Estimated by a model fitted to DFT

{"compound": "La(111)/LiTaO3(10−10)", "method": "estimated r2SCAN+rVV10", "remark": "this method failed a lab check: a work of adhesion's change between two substrates", "interfacial cleavage energy [J/m²]": 1.68}
{"compound": "HfN(100) (Fm-3m)/Y4C5(110) (Pbam)", "method": "estimated r2SCAN+rVV10", "work of separation (WoS) [J/m²]": 1.98}
{"compound": "P63/mmc Nb2AlC(0001) on Fm-3m Cu(111)", "method": "estimated r2SCAN+rVV10", "work of separation (WoS) [J/m²]": 4.46}
{"compound": "Pmmn Cu3Sn(100) on R-3m Pt2Te3(0001)", "method": "estimated r2SCAN+rVV10", "work of separation (WoS) [J/m²]": 0.71}
{"compound": "Mg2Si(111) (Fm-3m)/WO3(001) (P4/nmm)", "method": "estimated r2SCAN+rVV10", "work of separation (WoS) [J/m²]": 1.4}
{"compound": "Mo2C(010) (Pbcn)/ZrB2(10-11) (P6/mmm)", "method": "estimated r2SCAN+rVV10", "work of separation (WoS) [J/m²]": 4.4}
{"compound": "LuPd(110) (Pm-3m)/In2Si2O7(010) (C2/m)", "method": "estimated r2SCAN+rVV10", "remark": "this method failed a lab check: work of separation", "work of separation (WoS) [J/m²]": 3.22}
{"compound": "SnSe2(0001) (P-3m1)/BaS3(101) (P-421m)", "method": "estimated r2SCAN+rVV10", "work of separation (WoS) [J/m²]": 0.37}
{"compound": "Ru2Si(010) (Pnma)/KLaS2(10-14) (R-3m)", "method": "estimated r2SCAN+rVV10", "remark": "this method failed a lab check: work of separation", "work of separation (WoS) [J/m²]": 1.33}
{"compound": "ZnSiO3(110) (C2/c)/CuInS2(101) (I-42d)", "method": "estimated r2SCAN+rVV10", "work of separation (WoS) [J/m²]": 0.9}
{"compound": "P63mc MoN(10-10) on P-6m2 LiPd(10-10)", "method": "estimated r2SCAN+rVV10", "work of separation (WoS) [J/m²]": 2.76}
{"compound": "RuS2(100) (Pa-3)/BaZrN2(001) (P4/nmm)", "method": "estimated r2SCAN+rVV10", "work of separation (WoS) [J/m²]": 1}
{"compound": "Ti(10-11) (P63/mmc)/CdP2(100) (Pna21)", "method": "estimated r2SCAN+rVV10", "remark": "this method failed a lab check: work of separation", "work of separation (WoS) [J/m²]": 2.54}
{"compound": "YCo5(10-10) (P6/mmm)/BaMg2Bi2(10-11) (P-3m1)", "method": "estimated r2SCAN+rVV10", "remark": "this method failed a lab check: work of separation", "work of separation (WoS) [J/m²]": 1.67}
{"compound": "PdGa(110) (P213)/Sb2S3(100) (Pnma)", "method": "estimated r2SCAN+rVV10", "remark": "this method failed a lab check: work of separation", "work of separation (WoS) [J/m²]": 0.9}
{"compound": "Na(100) (Im-3m)/MoB(001) (I41/amd)", "method": "estimated r2SCAN+rVV10", "work of separation (WoS) [J/m²]": 1.39}